Estimates, from a fitted model

# ML-estimated band-gap energy [eV]; ML-estimated Debye temperature θ_D [K]
SiS1.32Te0.68 2.56, 180
Lu₀.₆₇Tm₀.₃₃VO₄ 3.65, 410
MoNb₂Pr₃CsO₁₃ 3.24, 360
AlC₀.₀₁N₀.₉₉ 6.11, 970
Cs2AgTbCl6 4.97, 170
GeS0.6Te0.4 0.93, 220
Zn₀.₀₂Ba₀.₉₈Se 3.48, 200
Rb₂CuCrS₄ 1.36, 210
AgIn₃Na₂Se₆ (C2/c, #15) 1.78, 180
RhInS₃ 1.16, 300
Y₃Nd₃LaNO₁₃ 3.69, 420
Fe₅AgO₈ 1.87, 480
Zn₀.₀₁Ga₀.₉₉Sb₀.₉₃Te₀.₀₇ 0.74, 260
Zn₁.₀₀₇Te₀.₇₅₆O₀.₁₈₉Sb₀.₀₄₉ 1.28, 230
MgLi₂GeTe₄ 1.22, 180
Al₁.₇₁Ga₀.₂₉O₃ 8.00, 900